Machine-learning estimates, not calculations

monoclinic HfO2 (P21/c), Ca_Hf-Fe_Hf pair by ML-estimated HSE06 (remark: shallow levels aren't counted) => +1/0 charge-state transition energy above the VBM 0.54 eV
rutile TiO2, interstitial N beside a Fe atom at an interstitial site by estimated HSE06 (remark: shallow levels aren't counted) => transition level above valence band (+5/+4) 0.98 eV
rutile SnO2, Fe_Sn-Ta_Sn pair by ML-estimated HSE06 (remark: shallow levels aren't counted) => +2/+1 level, VBM-referenced 0.58 eV
C (Fd-3m), nearest-neighbour pair of a single Al atom replacing C and interstitial F by ML-HSE06 (remark: shallow levels aren't counted) => transition level above valence band (0/-1) 1.68 eV
hafnon, HfSiO4, Ba_Si-W_Si complex by ML-predicted HSE06 (remark: shallow levels aren't counted) => transition level above valence band (-2/-3) 6.67 eV
Hf0.5Zr0.5O2 in hafnia's polar orthorhombic form, with Hf and Zr in alternate (001) planes, Y on Zr's site next to interstitial Cr by ML-predicted HSE06 (remark: shallow levels aren't counted) => ε(-2/-3) referenced to the valence band edge 5.34 eV
β-Ga2O3, N occupying one O site as a nearest neighbour of Nb occupying one Ga site by estimated HSE06 (remark: shallow levels aren't counted) => E(+3/+1) − E_VBM 0.96 eV
2H-MoS2 (P63/mmc), complex of an interstitial C atom and the O-on-S substitution at nearest-neighbour separation by ML-HSE06 (remark: shallow levels aren't counted) => 0/-1 charge-state transition energy above the VBM 1.41 eV